Surrogate-model predictions

## monoclinic HfO$_2$, Co-S pair ($\mathrm{Co_{i}}$–$\mathrm{S_{O}}$)
estimated HSE06 hybrid DFT results
pairing energy for ($\mathrm{S_{O}}$-$\mathrm{Co_{i}}$)$^{••••••••}$ formed from $\mathrm{S_{O}}^{••••••}$ + $\mathrm{Co_{i}}^{••}$ (positive = bound): -2.19 eV

## 2H-WSe$_2$, H-Ti pair ($\mathrm{H_{i}}$–$\mathrm{Ti_{W}}$)
estimated HSE06 hybrid DFT results
pairing energy for neutral pair from neutral constituents (positive = bound): 1.65 eV

## monoclinic ZrO2 in P21/c, Cl on O's site next to Sn on Zr's site
surrogate HSE06 hybrid DFT results
pairing energy for ($\mathrm{Cl_{O}}$-$\mathrm{Sn_{Zr}}$)$^{•••}$ formed from $\mathrm{Cl_{O}}^{•••}$ + $\mathrm{Sn_{Zr}}^{×}$ (positive = bound): 0.29 eV

## CuAu-type In$_{0.5}$Ga$_{0.5}$As, Zr-W pair ($\mathrm{Zr_{Ga}}$–$\mathrm{W_{In}}$), ordered arrangement of the alloy atoms
surrogate HSE06 hybrid DFT results
pairing energy for ($\mathrm{W_{In}}$-$\mathrm{Zr_{Ga}}$)$^{•}$ formed from $\mathrm{W_{In}}^{•}$ + $\mathrm{Zr_{Ga}}^{•}$ + e⁻ (positive = bound): -0.09 eV

## 2H-WS$_2$ in No. 194, Y-Cl pair ($\mathrm{Y_{W}}$–$\mathrm{Cl_{S}}$)
ML-predicted HSE06 hybrid DFT results
pairing energy for Fermi level at the conduction band minimum (positive = bound): 1.18 eV

## hexagonal La$_2$O$_3$ in No. 164, Cl-Na pair ($\mathrm{Cl_{i}}$–$\mathrm{Na_{La}}$)
ML-estimated HSE06 hybrid DFT results
pairing energy for ($\mathrm{Na_{La}}$-$\mathrm{Cl_{i}}$)′′′ formed from $\mathrm{Na_{La}}$′′ + $\mathrm{Cl_{i}}$′ (positive = bound): 0.28 eV

## beta-Ga$_2$O$_3$ in No. 12, C-vacancy pair ($\mathrm{C_{i}}$–$\mathrm{v_{O}}$)
ML-predicted HSE06 hybrid DFT results
pairing energy for Fermi level in the middle of the gap (positive = bound): -0.06 eV

## 4H-SiC in P63mc, As on C's site next to interstitial C
ML-predicted HSE06 hybrid DFT results
pairing energy for ($\mathrm{As_{C}}$-$\mathrm{C_{i}}$)$^{•••}$ formed from $\mathrm{As_{C}}^{•}$ + $\mathrm{C_{i}}^{••}$ (positive = bound): -0.77 eV

## cubic diamond (C), Fe-Cr pair ($\mathrm{Fe_{i}}$–$\mathrm{Cr_{i}}$)
ML-estimated HSE06 hybrid DFT results
pairing energy for neutral pair from neutral constituents (positive = bound): 2.81 eV

## wurtzite GaN, N-Ga pair ($\mathrm{N_{i}}$–$\mathrm{Ga_{i}}$)
ML-estimated HSE06 hybrid DFT results
pairing energy for ($\mathrm{Ga_{i}}$-$\mathrm{N_{i}}$)$^{•••}$ formed from $\mathrm{Ga_{i}}^{••}$ + $\mathrm{N_{i}}^{•}$ (positive = bound): 1.03 eV

## alpha-quartz SiO$_2$ in No. 154, H-Li pair ($\mathrm{H_{i}}$–$\mathrm{Li_{Si}}$)
surrogate HSE06 hybrid DFT results
pairing energy for ($\mathrm{Li_{Si}}$-$\mathrm{H_{i}}$)$^{×}$ formed from $\mathrm{Li_{Si}}$′ + $\mathrm{H_{i}}^{•}$ (positive = bound): 3.07 eV

## wurtzite AlN in No. 186, N-Te pair ($\mathrm{N_{i}}$–$\mathrm{Te_{N}}$)
ML-estimated HSE06 hybrid DFT results
pairing energy for ($\mathrm{Te_{N}}$-$\mathrm{N_{i}}$)$^{×}$ formed from $\mathrm{Te_{N}}^{•}$ + $\mathrm{N_{i}}$′ (positive = bound): 1.24 eV